Surrogate-model predictions

With ML-predicted r2SCAN+rVV10, we obtain for Cmcm SrSn(010)/Pnma ScAlO₃(110) (remark: this method failed a lab check: work of separation) a work of separation of 1.41 J/m².

Calculations on P-6m2 NbN(10-10)/Fd-3m PrMg₂(111) with ML-predicted r2SCAN+rVV10 yield a work of separation of 2.63 J/m².

With ML-predicted r2SCAN+rVV10, we obtain for P4/mmm MnPt(101) on Pm-3m TbHg(100) a work of separation of 3.26 J/m².

With ML-predicted r2SCAN+rVV10, we obtain for C2/m Ni₃Sn₄(100)/I4/mmm NbGa₃(112) a work of separation of 2.82 J/m².

Calculations on P-3m1 TiSe₂(0001)/Cmce LaOS(110) with ML-predicted r2SCAN+rVV10 (remark: this method failed a lab check: work of separation) yield a work of separation of 0.54 J/m².

With ML-predicted r2SCAN+rVV10, we obtain for Pa-3 PdAs₂(110)/Fm-3m HfO₂(110) (remark: this method failed a lab check: work of separation) a work of separation of 0.88 J/m².

Calculations on Pm-3m SrMg(100)/Cmce LaOS(201) with ML-predicted r2SCAN+rVV10 (remark: this method failed a lab check: work of separation) yield a work of separation of 2.23 J/m².

With ML-predicted r2SCAN+rVV10, we obtain for P-3m1 Sc₂C(0001)/P-31c Ti₆O(0001) a work of separation of 3.15 J/m².